Properties predicted by machine learning for materials that may not exist.

Task: estimate the ML-r²SCAN+rVV10 result for the (001) facet of WCd7As16 [I222, no. 23].
Answer: ionization energy 4.7 eV